Estimated by a model fitted to DFT

[ML-predicted r2SCAN+rVV10] Mo(100) (Im3̄m)/KLaTe₂(112̄0) (R3̄m) interface (remark: this method failed a lab check: work of separation): work of separation = 1.4 J/m²
[ML-predicted r2SCAN+rVV10] In(101) (I4/mmm)/ScAl₃N₄(010) (Cm) [wurtzite (11-20)] interface (remark: this method failed a lab check: work of separation): work of separation = 0.9 J/m²
[ML-predicted r2SCAN+rVV10] RuAl(100) (Pm3̄m)/Ba₂ZnO₃(001) (C2/c) interface (remark: this method failed a lab check: work of separation): work of separation = 1.7 J/m²
[ML-predicted r2SCAN+rVV10] Al₅C₃N(0001) (P6₃/mmc)/NaYS₂(0001) (R3̄m) interface: work of separation = 0.4 J/m²
[ML-predicted r2SCAN+rVV10] LiO(0001) (P6₃/mmc)/MoTe₂(0001) (P6₃/mmc) interface: work of separation = 0.4 J/m²
[ML-predicted r2SCAN+rVV10] CoGe(100) (C2/m)/BaSnF₆(011̄2) (R3̄) interface (remark: this method failed a lab check: work of separation): work of separation = 0.5 J/m²
[ML-predicted r2SCAN+rVV10] Co(110) (Fm3̄m)/BaPdS₂(110) (Cmcm) interface (remark: this method failed a lab check: work of separation): work of separation = 1.6 J/m²
[ML-predicted r2SCAN+rVV10] Ti₅Si₄(100) (P4₁2₁2)/CoGa₃(100) (P4₂/mnm) interface: work of separation = 3.4 J/m²
[ML-predicted r2SCAN+rVV10] ScSe(100) (Fm3̄m)/BaCu₂S₂(001) (Pnma) interface (remark: this method failed a lab check: work of separation): work of separation = 1.1 J/m²
[ML-predicted r2SCAN+rVV10] Cd(0001) on TiSi2(111) (C54 structure) (remark: this method has passed no lab check, and failed one on pairs that react): work of separation = 1 J/m²
[ML-predicted r2SCAN+rVV10] Ta₃AlC₂(0001) (P6₃/mmc)/TaSb₂(101̄) (C2/m) interface: work of separation = 2.5 J/m²
[ML-predicted r2SCAN+rVV10] YB₂(101̄1) (P6/mmm)/Ta₄N₅(001) (I4/m) interface: work of separation = 2.6 J/m²
[ML-predicted r2SCAN+rVV10] HoHg(100) (Pm3̄m)/MgGeO₃(110) (C2/c) interface (remark: this method failed a lab check: work of separation): work of separation = 2.4 J/m²
[ML-predicted r2SCAN+rVV10] P-6m2 MoP(10-10) on I4/m Ti4O5(001): work of separation = 2.5 J/m²
[ML-predicted r2SCAN+rVV10] MnSb(101̄1) (P6₃/mmc)/Sn(110) (I4₁/amd) interface: work of separation = 1.5 J/m²
[ML-predicted r2SCAN+rVV10] Pt(111) deposited on WO₂(111) (remark: this method has passed no lab check, and failed one on pairs that react): work of separation = 2.3 J/m²
[ML-predicted r2SCAN+rVV10] PrCd(100) (Pm3̄m)/Au(111) (Fm3̄m) interface: work of separation = 3 J/m²
[ML-predicted r2SCAN+rVV10] Au(110) (Fm3̄m)/AgCuS(110) (Cmcm) interface (remark: this method failed a lab check: work of separation): work of separation = 1.5 J/m²
[ML-predicted r2SCAN+rVV10] Pnma Pt3Ge2(100) on P213 PtAl(110): work of separation = 3.3 J/m²
[ML-predicted r2SCAN+rVV10] In(001) (I4/mmm)/Ni(100) (Fm3̄m) interface: work of separation = 2.8 J/m²
[ML-predicted r2SCAN+rVV10] Ba(110) deposited on RuO₂(100) (remark: this method has passed no lab check, and failed one on pairs that react): work of separation = 3.3 J/m²
[ML-predicted r2SCAN+rVV10] SrAg₅(101̄0) (P6/mmm)/Zr₃Al₃C₅(0001) (P6₃/mmc) interface: work of separation = 2 J/m²
[ML-predicted r2SCAN+rVV10] Al₂O₃(0001) (R3̄c)/AgBr(110) (Fm3̄m) interface: work of separation = 1 J/m²
[ML-predicted r2SCAN+rVV10] R-3 MgPSe3(0001) on I4/mmm Ca4Bi2O(001): work of separation = 0.4 J/m²